Machine-learning estimates, not calculations

Ti$_3$AlN(100) covered by LaBi(100) | ML-predicted r2SCAN+rVV10 | work of separation: 1.44 J/m²
HfIr$_3$(110) covered by Ag(110) | ML-predicted r2SCAN+rVV10 | work of separation: 3.86 J/m²
YF$_3$(010) covered by TaB(001) | ML-predicted r2SCAN+rVV10 (remark: this method failed a lab check: work of separation) | work of separation: 1.09 J/m²
PtS(110) covered by BAsO$_4$(100) | ML-predicted r2SCAN+rVV10 | work of separation: 0.43 J/m²
Fe(110) on O-ended PtCoO2(0001) (delafossite structure) | ML-predicted r2SCAN+rVV10 (remark: this method has passed no lab check, and failed one on pairs that react) | work of separation: 4.05 J/m²
NdSF(001) covered by La$_2$BiO$_2$(101) | ML-predicted r2SCAN+rVV10 (remark: this method failed a lab check: work of separation) | work of separation: 1.06 J/m²
rhombohedral Ga$_2$O$_3$(0001) covered by PdAs$_2$(100) | ML-predicted r2SCAN+rVV10 (remark: this method failed a lab check: work of separation) | work of separation: 0.73 J/m²
Ce(111)/WB(110) interface | ML-predicted r2SCAN+rVV10 (remark: this method has passed no lab check, and failed one on pairs that react) | work of separation: 3.44 J/m²
Ce(001) on HfSi(111) (FeB structure) | ML-predicted r2SCAN+rVV10 (remark: this method has passed no lab check, and failed one on pairs that react) | work of separation: 2.68 J/m²
Pd(110) covered by TiAl$_3$(001) | ML-predicted r2SCAN+rVV10 | work of separation: 5.17 J/m²
P-3m1 CaZn2P2(10-11) on P42/mmc PtS(110) | ML-predicted r2SCAN+rVV10 | work of separation: 1.44 J/m²
Ca$_2$Ge(100) covered by Ba$_2$TiSi$_2$O$_8$(100) | ML-predicted r2SCAN+rVV10 | work of separation: 1.01 J/m²
Zn(0001)/OsB$_2$(210) interface | ML-predicted r2SCAN+rVV10 (remark: this method has passed no lab check, and failed one on pairs that react) | work of separation: 2.1 J/m²
Pm-3m FeNi3(110) on I4/mmm La2O2Te(103) | ML-predicted r2SCAN+rVV10 (remark: this method failed a lab check: work of separation) | work of separation: 1.49 J/m²
P6/mmm LaZn5(0001) on Pm-3m TbHg(111) | ML-predicted r2SCAN+rVV10 | work of separation: 2.53 J/m²
Pnma Cr3C2(101) on P63/mmc V2GaC(10-10) | ML-predicted r2SCAN+rVV10 | work of separation: 4.64 J/m²